Approximate values from a learned model for possibly hypothetical materials.

ML-r²SCAN run on TaIrSi in Pnma, (102) surface finished: tensile surface stress τ averaged over in-plane directions = 3.5 N/m
ML-r²SCAN run on BaYAsO in P63mc, (10-10) surface finished: tensile surface stress τ averaged over in-plane directions = 0.4 N/m
ML-r2SCAN+U run on MgFe2(P2O7)F2(012) surface in Pmmn, no. 59 finished: tensile surface stress τ averaged over in-plane directions = 1.0 N/m
ML-r²SCAN run on Zr5Si2Sb(001) surface in I4/mcm, no. 140 finished: tensile surface stress τ averaged over in-plane directions = 0.9 N/m